Surrogate-model predictions

ML-predicted r2SCAN+rVV10 run on YSi₂(103) (I4₁/amd) on a GeSb₂Te₄(0001) (R3̄m) substrate (remark: this method failed a lab check: work of separation) finished: work of separation = 0.5 J/m²